Machine-learning estimates, not calculations

bcc Cr(111) deposited on hexagonal Sm(0001) | ML-r2SCAN+rVV10 | work per unit area to separate the interface into two free surfaces: 2.6 J m⁻²
orthorhombic SrRuO3(100) deposited on antifluorite Ir2P(110) | ML-r2SCAN+rVV10 | work per unit area to separate the interface into two free surfaces: 2.1 J m⁻²
hexagonal Nb2GaC(0001) deposited on hexagonal Sr(0001) | ML-r2SCAN+rVV10 | work per unit area to separate the interface into two free surfaces: 2.1 J m⁻²
hexagonal NbSe2(0001) deposited on hexagonal AlB2(0001) | ML-r2SCAN+rVV10 | work per unit area to separate the interface into two free surfaces: 1 J m⁻²
tetragonal Ta3B2(110) deposited on tetragonal CuInSe2(101) | ML-r2SCAN+rVV10 (remark: this method failed a lab check: work of separation) | work per unit area to separate the interface into two free surfaces: 2.7 J m⁻²
P4/mmm FePt(100) on Ibam SiSe2(100) | ML-r2SCAN+rVV10 (remark: this method failed a lab check: work of separation) | work per unit area to separate the interface into two free surfaces: 1.6 J m⁻²
I4/mmm TaNi2(001) on P-3m1 La2O2Se(01-11) | ML-r2SCAN+rVV10 (remark: this method failed a lab check: work of separation) | work per unit area to separate the interface into two free surfaces: 1.6 J m⁻²
monoclinic YTaO4(010) deposited on cubic NaCl(100) | ML-r2SCAN+rVV10 | work per unit area to separate the interface into two free surfaces: 0.4 J m⁻²